# Approximate values from a learned model for known or invented materials

Q: What does ML-DFT (r2SCAN) give for La2MnZnAs2O2 (space group P-4m2)?
A: The distance to the next conduction band of its spin is 0.08 eV.

Q: What does ML-r2SCAN+U shifted to the HSE06 gap give for ScCrF5 (space group C2/c)?
A: The birefringence at long wavelengths is 0.033.

Q: What does ML-DFT (r2SCAN) give for MnIr2Zn (space group Fm-3m)?
A: The universal anisotropy index is 1.00.

Q: What does ML-r2SCAN+rVV10 give for Ga4SnSb2Te (space group I-42m) (300 K)?
A: The frequency below which heat is carried (50%) is 38.1 cm-1.

Task: estimate the ML-DFT (r2SCAN) result for CuMn3Sn2Se8 (space group R-3m).
Answer: vibrational free energy (200 K) -6.1 meV/atom

Task: estimate the ML-DFT (r2SCAN) result for FrAsP2O8 (space group P-3).
Answer: distance to the next conduction band 2.93 eV

Q: What does ML-r2SCAN+rVV10 give for LaSeF(0001) on top of SrCaSi(001)?
A: The interface dipole is 0.74 eV.

Task: estimate the ML-DFT (r2SCAN) result for Ba4B6O12S (space group I-43m).
Answer: electron polaron mass 1.34 m_e

Task: estimate the ML-DFT (r2SCAN) result for Nb7Zn (space group R-3m).
Answer: Young's modulus 107 GPa

Q: What does ML-DFT (r2SCAN) give for AuPd5Sb (space group P4/mmm)?
A: The elastic constant (C13) is 135 GPa.

Task: estimate the ML-r2SCAN+rVV10 result for LiSr4Ag3 (space group Pmm2).
Answer: states at Fermi level 0.65 per eV per atom

Task: estimate the ML-r2SCAN+rVV10 result for K2ZrSe3 (space group Cmcm) (300 K).
Answer: frequency below which heat is carried (90%) 247 cm-1